Estimates, from a fitted model

# ML-estimated heat of formation [eV/atom]; ML-estimated incompressibility [gigapascals]; ML-estimated volume per atom [Å³ per atom]; ML-estimated melting point [kelvin]; ML-estimated Debye temperature [K]
Sr2CdMoO6 = -2.5, 127, 13.57, 1900, 378
KHoFe3O5 = -2.2, 104, 12.75, 1700, 397
Ca3Tb2AsI9 = -1.7, 18.5, 38.6, 1100, 146
Hf2O = -1.9, 188, 15.24, 2700, 370
Ga2Se3Te3In2 = -0.58, 31.9, 30.1, 1000, 185
Co0.88Zn0.12O = -1.3, 176, 9.82, 1700, 488
Sc3GdSi3 = -0.9, 89, 20.3, 1900, 427
Ce3Fe4Ge3O18 = -2.4, 129, 12.46, 1600, 440
CoCl3 = -0.9, 23.1, 21.5, 520, 228
RbPdCl3 = -1.4, 19.1, 26.7, 700, 167
P11Rh8 (Imm2, orthorhombic) = -0.66, 185, 14.64, 1500, 462
HfCu2 = -0.18, 133, 14.97, 1400, 283
C5O6 = -0.70, 7.4, 13.27, 260, 222
K2TeSe4 = -0.67, 16.8, 31.4, 680, 169
SrS13 = -0.31, 11.9, 26.1, 470, 193